Surrogate-model predictions

* silicon-I, iron interstitial adjacent to a carbon interstitial (Fe_i–C_i): surrogate hybrid DFT (HSE06) (remark: shallow levels aren't counted) transition level ε(+1/0) measured from the VBM 0.33 eV
* alpha-quartz GeO2 (P3121), Cl on O's site next to Zr on Ge's site: estimated hybrid DFT (HSE06) (remark: shallow levels aren't counted) transition level ε(+2/+1) measured from the VBM 0.07 eV
* CaF2 (Fm-3m), Cl on F's site next to Ga on Ca's site: surrogate hybrid DFT (HSE06) (remark: shallow levels aren't counted) transition level ε(-1/-3) measured from the VBM 9.2 eV
* 2H-molybdenum disulphide (P63/mmc), yttrium incorporated on the molybdenum sublattice adjacent to gallium incorporated on the molybdenum sublattice (YMo–GaMo): estimated hybrid DFT (HSE06) (remark: shallow levels aren't counted) transition level ε(-3/-4) measured from the VBM 1.4 eV
* zinc-blende indium(III) phosphide (F-43m), carbon interstitial adjacent to the indium vacancy (C_i–V_In): ML-hybrid DFT (HSE06) (remark: shallow levels aren't counted) transition level ε(0/-1) measured from the VBM 0.64 eV
* monoclinic zirconium dioxide, nickel interstitial adjacent to arsenic incorporated on the zirconium sublattice (Ni_i–As_Zr): ML-hybrid DFT (HSE06) (remark: shallow levels aren't counted) transition level ε(-1/-3) measured from the VBM 4.41 eV
* monoclinic gallium(III) oxide, iron interstitial adjacent to lithium incorporated on the gallium sublattice (Fe_i–Li_Ga): surrogate hybrid DFT (HSE06) (remark: shallow levels aren't counted) transition level ε(+1/0) measured from the VBM 1.12 eV
* c-boron arsenide, silicon incorporated on the boron sublattice adjacent to niobium incorporated on the boron sublattice (SiB–NbB): ML-predicted hybrid DFT (HSE06) (remark: shallow levels aren't counted) transition level ε(+2/+1) measured from the VBM 0.67 eV